## melt-quenched amorphous Hf0.53Bi0.27Ta0.2O1.24N0.48
ML-r²SCAN with HSE06's shift results
remark: a learned potential made the glass; this method failed a lab check
estimated Tauc gap: 3.20 eV

## melt-quenched amorphous Te71Sb29
ML-r²SCAN with HSE06's shift results
remark: a learned potential made the glass; this method failed a lab check
estimated Tauc gap: 0.55 eV

## melt-quenched amorphous S47Ge34Se12Sb7
ML-r²SCAN with HSE06's shift results
remark: a learned potential made the glass; this method failed a lab check
estimated Tauc gap: 1.64 eV

## amorphous Ba54Ge3S43
ML-r²SCAN with HSE06's shift results
remark: a learned potential made the glass; this method failed a lab check
estimated Tauc gap: 2.37 eV

## melt-quenched amorphous Hf0.59Si0.25Zr0.16O0.98N0.68
ML-r²SCAN with HSE06's shift results
remark: a learned potential made the glass; this method failed a lab check
estimated Tauc gap: 3.58 eV

## amorphous Sn14Ge22S64
ML-r²SCAN with HSE06's shift results
remark: a learned potential made the glass; this method failed a lab check
estimated Tauc gap: 2.00 eV

## melt-quenched amorphous Ta2O5-Al2O3-HfO2-SiO2 (molar ratio 24.3:18.6:35.7:21.4)
ML-r²SCAN with HSE06's shift results
remark: a learned potential made the glass; this method failed a lab check
estimated Tauc gap: 5.03 eV

## melt-quenched amorphous Zr0.64Hf0.36O0.8N0.8
ML-r²SCAN with HSE06's shift results
remark: a learned potential made the glass; this method failed a lab check
estimated Tauc gap: 3.03 eV

## melt-quenched amorphous In2O3-SnO2-WO3-Ga2O3 (molar ratio 47.3:24.8:20.2:7.8)
ML-r²SCAN with HSE06's shift results
remark: a learned potential made the glass; this method failed a lab check
estimated Tauc gap: 3.02 eV

## melt-quenched amorphous S66Si22In8Ge4
ML-r²SCAN with HSE06's shift results
remark: a learned potential made the glass; this method failed a lab check
estimated Tauc gap: 2.61 eV

## melt-quenched amorphous B2O3-CaO (molar ratio 57.5:42.5)
ML-r²SCAN with HSE06's shift results
remark: a learned potential made the glass; this method failed a lab check
estimated Tauc gap: 6.98 eV

## melt-quenched amorphous In2O3-SnO2-GeO2-WO3 (molar ratio 26.6:35.4:31.6:6.3)
ML-r²SCAN with HSE06's shift results
remark: a learned potential made the glass; this method failed a lab check
estimated Tauc gap: 2.82 eV

## melt-quenched amorphous In2O3-Y2O3-Nb2O5 (molar ratio 74:20:6)
ML-r²SCAN with HSE06's shift results
remark: a learned potential made the glass; this method failed a lab check
estimated Tauc gap: 2.81 eV

## melt-quenched amorphous La2O3-Ta2O5-TiO2 (molar ratio 64.8:25.7:9.5)
ML-r²SCAN with HSE06's shift results
remark: a learned potential made the glass; this method failed a lab check
estimated Tauc gap: 4.97 eV

## melt-quenched amorphous Ta2O5-HfO2-Al2O3 (molar ratio 68.4:29.1:2.6)
ML-r²SCAN with HSE06's shift results
remark: a learned potential made the glass; this method failed a lab check
estimated Tauc gap: 4.72 eV

## amorphous Si92P8 oxynitride with 34% N
ML-r²SCAN with HSE06's shift results
remark: a learned potential made the glass; this method failed a lab check
estimated Tauc gap: 5.44 eV